Rough figures, taken from calculations and perturbed at random

- α-quartz SiO2, complex of a Mg_Si substitution and a Cu interstitial: approximate HSE06 (remark: the host may rearrange around Mg_Si–Cu_i(-3); Mg_Si–Cu_i(-3) may not be converged; Mg_Si–Cu_i can rearrange into a lower defect) E_C − ε(-1/-3) 0.46 eV
- β-Ga2O3, nearest-neighbor pair of Si on the Ga site and a Fe atom occupying a Ga site: approximate HSE06 ε(+1/0) measured down from the conduction band edge 0.4 eV